Estimates for ideal, clean interfaces

{"formula": "Ti5Si3(0001) (P63/mcm)/Xe(111) (Fm-3m) interface", "xc": "surrogate r2SCAN+rVV10", "remark": "this method failed a lab check: work of separation", "work of separation [J/m²]": 0.34}
{"formula": "Ga4GeO8(20-1) (C2/m)/Li2Te(111) (Fm-3m) interface", "xc": "surrogate r2SCAN+rVV10", "work of separation [J/m²]": 0.59}
{"formula": "Ti5Si4(001) (P41212)/Na2HgO2(001) (I4/mmm) interface", "xc": "surrogate r2SCAN+rVV10", "remark": "this method failed a lab check: work of separation", "work of separation [J/m²]": 1.96}
{"formula": "R-3m Sb(0001) on Cmcm CaPtO3(010)", "xc": "surrogate r2SCAN+rVV10", "remark": "this method failed a lab check: work of separation", "work of separation [J/m²]": 0.78}
{"formula": "AuZn(100) (Pm-3m)/ScPt3(110) (Pm-3m) interface", "xc": "surrogate r2SCAN+rVV10", "work of separation [J/m²]": 3.97}
{"formula": "Ni(100) (Fm-3m)/Cu6Sn5(001) (C2/c) interface", "xc": "surrogate r2SCAN+rVV10", "work of separation [J/m²]": 3.21}
{"formula": "TcP3(100) (Pnma)/HfO2(100) (Pca21) interface", "xc": "surrogate r2SCAN+rVV10", "work of separation [J/m²]": 0.81}
{"formula": "Er(10-10) (P63/mmc)/Zr3Al3C5(0001) (P63/mmc) interface", "xc": "surrogate r2SCAN+rVV10", "work of separation [J/m²]": 3.05}
{"formula": "Sc3InN(110) (Pm-3m)/TiSi2(111) (Fddd) interface", "xc": "surrogate r2SCAN+rVV10", "work of separation [J/m²]": 2.25}
{"formula": "PtTe2(0001) (P-3m1)/NbAs(103) (I41md) interface", "xc": "surrogate r2SCAN+rVV10", "work of separation [J/m²]": 0.71}
{"formula": "Pd20Te7(11-20) (R-3)/NiSb(0001) (P63/mmc) interface", "xc": "surrogate r2SCAN+rVV10", "work of separation [J/m²]": 2.96}
{"formula": "Re(10-10) (P63/mmc)/Ta4N5(100) (I4/m) interface", "xc": "surrogate r2SCAN+rVV10", "work of separation [J/m²]": 3.59}
{"formula": "HfTe5(010) (Cmcm)/CaZn2P2(0001) (P-3m1) interface", "xc": "surrogate r2SCAN+rVV10", "remark": "this method failed a lab check: work of separation", "work of separation [J/m²]": 0.3}
{"formula": "TaRu(110) (P4/mmm)/SiO2(001) (I-42d) interface", "xc": "surrogate r2SCAN+rVV10", "remark": "this method failed a lab check: work of separation", "work of separation [J/m²]": 2.88}
{"formula": "Mn2Au(001) (I4/mmm)/NiSi(011) (Pnma) interface", "xc": "surrogate r2SCAN+rVV10", "work of separation [J/m²]": 3.3}
{"formula": "Ru(10-10) (P63/mmc)/In4Se3(100) (Pnnm) interface", "xc": "surrogate r2SCAN+rVV10", "remark": "this method failed a lab check: work of separation", "work of separation [J/m²]": 2.67}